Estimates, from a fitted model

Columns: ML-estimated melting point T_m [K]; ML-estimated highest Γ-point phonon frequency [cm-1]; ML-estimated coefficient of thermal conductivity [W/m·K]; ML-estimated Young's modulus [GPa]
Y3Fe2Ge3 1800 256 3.13 143
PbIn 410 83.0 31.4 23.3
Sr$_2$Al$_2$Ge$_2$Se$_5$ 1200 391 0.82 53
In$_2$SiPbSe$_6$ 1100 454 0.53 40.9
Mo$_{0.13}$Pd$_{0.87}$ 1600 219 23.3 193
Ni$_5$Ag$_2$ 1400 275 73 148
Cs$_3$BiF$_6$ 960 421 0.55 25.2
LaTl2 1300 122 10.4 61